Rough figures, taken from calculations and perturbed at random.

The association energy (Fermi level at the host's own trapped hole's level, energy released on pairing) that approximate HSE06 assigns to the C(O)-Ga(Hf) complex in ordered Hf0.5Zr0.5O2 (Pc, monoclinic, ordered alloy) (remark: the host may rearrange around C_O–Ga_Hf(+5); C_O–Ga_Hf(+5) may not be converged; the host may rearrange around C_O(+6); C_O(+6) may not be converged; the host may rearrange around Ga_Hf(+1)) is about 1.76 eV.
Within the approximate r2SCAN+rVV10 with HSE06 band edges approximation, the VBM of the film relative to the substrate for a film of CaZn2As2(10-11) [P-3m1] on AlInAs2(100) [P-4m2] [zincblende (110)] takes the value about 1.2 eV.
Approximate HSE06 | the Sc(Mg)-Sc(Mg) complex in rock salt MgO | association energy (E_F at the CBM, energy released on pairing) | about 0.82 eV
With approximate HSE06, the metastable (1−/2−) defect level above the top of the valence band for the V(Zn)-V(Zn) complex in zinc blende SZn (remark: v_Zn–v_Zn can rearrange into a lower defect) is 0.5 eV.
With approximate r²SCAN, the E(solute at interface) − E(solute in bulk InP) for substitutional Ge on the Ga or In site at the In0.5Ga0.5As/InP(001) heterointerface (areal density 1.43 × 10¹⁴ cm⁻²) is about -0.1 eV.
For the CBM of Si0.75Ge0.25 relative to Si for the interface of Si0.75Ge0.25 on Si(110) (remark: the alloy is an ordered stand-in), the approximate HSE06 value is -0.12 eV.
If approximate r2SCAN with HSE06 band edges is used for InGaP2(110) covered by yttrium antimonide (remark: this method failed a lab check: a barrier's change between two contacts on one III–V crystal; this method failed a lab check: a barrier's change between two nitrides or other such compounds on Si or Ge), the resulting Schottky barrier height for electrons is about 1.0 eV.
